| Compound | Symmetry | Case | Theory | Result |
|---|---|---|---|---|
| triclinic SeV3O8 | P1, triclinic | at 300 kelvin | ML-r2SCAN+U | thermal diffusivity of the lattice 1.15 mm²/s |
| ZnSnP2 (110) [I-42d]/AlF3 (01-12) [R-3c] junction | - | - | ML-r2SCAN+rVV10 | closest atomic contact across the interface 2.07 Å |
| Pd3B (001) [Pnma]/Hf2S (0001) [P63/mmc] junction, coincidence cell 3 | - | - | ML-r2SCAN+rVV10 | ΔΦ (Pd3B relative to Hf2S) 0.56 eV |
| Pr8TaNb7Ge8 | R-3c | - | ML-DFT-r2SCAN | mass per unit volume 7.72 g/cc |
| SrRh2P4 | I4/mmm | - | ML-DFT-r2SCAN | spectral width of the hyperbolic regime 0.000 eV |
| KLaS2 | R-3m | - | ML-r2SCAN+rVV10 | me* in the ab plane 0.64 mₑ |
| orthorhombic NbMo3Te6Se2 | Pmm2, orthorhombic | - | ML-r2SCAN+rVV10 | RMS Fermi velocity 2.48 ×10⁵ m/s |
| hexagonal Y3Mg3Rh2Cu | P-62m, hexagonal | - | ML-DFT-r2SCAN | interband imaginary permittivity ε″ at 2 eV 19.1 |